Calculated results with some random noise added

When potassium hopping between interstitial positions in 3C-SiC (singly positive, unpaired electrons: 2) is calculated with approximate r²SCAN (remark: If the spin changes on the way, to 0 unpaired electrons, the barrier in r2SCAN could be as low as 1.42 eV; If the spin changes on the way, to 0 unpaired electrons, the barrier in HSE06 could be as low as 1.24 eV), the energy barrier for three-dimensional migration is 1.82 eV. When a pair made of a boron substitutional on silicon and a vacant nitrogen site in Si2N2O (#36) is calculated with approximate HSE (remark: B_Si–v_N(+2) can rearrange into a lower defect; B_Si–v_N can rearrange into a lower defect), the (0/2+) CTL above the VBM is 0.74 eV. When an oxygen divacancy in theta-Al2O3 is calculated with approximate HSE, the (0/2+) CTL above the VBM is 3.21 eV. When a pair made of a phosphorus substitutional on nitrogen and a tin substitutional on gallium in GaN is calculated with approximate HSE, the binding energy for P_N⁰ + Sn_Ga⁺ -> (P_N–Sn_Ga)⁺ (positive if bound) is 0.07 eV. We ran approximate HSE on a pair made of an oxygen substitutional on fluorine and an oxygen substitutional on fluorine in fluorite CaF2 and found that its binding energy for neutral pair from neutral constituents (positive if bound) is 1.52 eV. We ran approximate HSE on La on Hf's site next to Ta on Hf's site in monoclinic HfO2 (P21/c) and found that its binding energy for La_Hf⁻ + Ta_Hf⁰ -> (La_Hf–Ta_Hf)⁻ (positive if bound) is 0.21 eV. We ran approximate HSE on a pair made of an aluminum substitutional on silicon and a carbon substitutional on oxygen in low quartz (SiO2) (remark: Al_Si–C_O(-3) has rearranged away from the named sites; Al_Si–C_O(-3) may not be converged) and found that its binding energy for Al_Si⁻ + C_O²⁻ -> (Al_Si–C_O)³⁻ (positive if bound) is -1.59 eV. We ran approximate HSE on N on O's site next to Ti on Zr's site in monoclinic ZrO2 (P21/c) (remark: N_O–Ti_Zr(+5) may not be converged) and found that its binding energy for N_O⁵⁺ + Ti_Zr⁰ -> (N_O–Ti_Zr)⁵⁺ (positive if bound) is 0.77 eV. We ran approximate HSE on a pair made of a vacant nitrogen site and the hydrogen interstitial in AlN and found that its binding energy for neutral pair from neutral constituents (positive if bound) is 3.39 eV. We ran approximate HSE on a pair made of a nitrogen substitutional on sulfur and a vacant tungsten site in 2H-WS2 (#194) (remark: N_S–v_W(-3) may not be converged) and found that its binding energy for N_S⁻ + Va_W²⁻ -> (N_S–Va_W)³⁻ (positive if bound) is -1.17 eV.